{"compound": "double perovskite NaBa2ReO6", "method": "ML-r2SCAN shifted to the HSE06 gap", "theoretical maximum power conversion efficiency of a 0.5 μm thick solar cell from direct absorption [%]": 1}
{"compound": "tetragonal NbW4Pt5", "space_group": "P4/mmm", "method": "ML-r²SCAN", "total solar absorptance of an opaque surface [%]": 35}
{"compound": "monoclinic Sr2Ir2AlSn3", "space_group": "Cm", "method": "ML-r²SCAN", "imaginary part of the interband dielectric function at 1.5 eV": 16}
{"compound": "tetragonal La3Mg4Fe2Ge6", "space_group": "I4/mmm", "method": "ML-r²SCAN", "product of electrical resistivity ρ and carrier mean free path λ [×10⁻¹⁶ Ω m²]": 51}
{"compound": "hexagonal BiTeCl", "space_group": "P63mc", "method": "ML-r2SCAN+rVV10", "longitudinal acoustic velocity [km/s]": 2.6}
{"compound": "monoclinic RaPbF3", "space_group": "C2/c", "method": "ML-r²SCAN", "predicted hydrostatic deformation potential of the gap (dE_g/dlnV) [eV]": 2.1}
{"compound": "tetragonal LaZrNbGa2", "space_group": "P4/mmm", "method": "ML-r²SCAN", "ρ [g/cm3]": 6.9}
{"compound": "Nd5Zn2Pb", "space_group": "I4/mcm", "method": "ML-r²SCAN", "remark": "4f moments left out", "magnetic moment [μB/atom]": 0.03}
{"compound": "HgCdTe2", "space_group": "Pna21", "method": "ML-r2SCAN+rVV10", "predicted hydrostatic deformation potential of the lowest direct gap (dE/d ln V) [eV]": -2.9}
{"compound": "monoclinic K9Na3Li8I12Cl8", "space_group": "Cc", "method": "ML-r2SCAN+rVV10 shifted to the HSE06 gap", "refractive index n (λ = 589 nm)": 1.7}
{"compound": "orthorhombic Ba3Mg2Al3", "space_group": "Cmcm", "method": "ML-r²SCAN", "reflectance at a wavelength of 450 nm [%]": 53}
{"compound": "orthorhombic BaO2Al4", "space_group": "Cmmm", "method": "ML-r²SCAN", "modulus of elasticity in tension [GPa]": 101}
{"compound": "trigonal Nb8CoCu9MoPt", "space_group": "P-3m1", "method": "ML-r²SCAN", "reflectivity at the dip [%]": 55}
{"compound": "orthorhombic AlAsS3", "space_group": "Pnma", "system": "temp. 300 K", "method": "ML-r2SCAN+rVV10", "coherence contribution to lattice thermal conductivity in percent": 7}
{"compound": "HfMnGa", "space_group": "Amm2", "method": "ML-r²SCAN", "imaginary part of the interband dielectric function at 3 eV": 14}
{"compound": "triclinic Ba3CaGeN4", "space_group": "P-1", "method": "ML-GW (G0W0 from r2SCAN)", "predicted smallest direct gap [eV]": 2.3}